{"formula": "Bi₄Mg₂YBa₂", "sg": "C2/m", "xc": "ML-r2SCAN+rVV10", "interband ε2 (1 eV)": 3.4}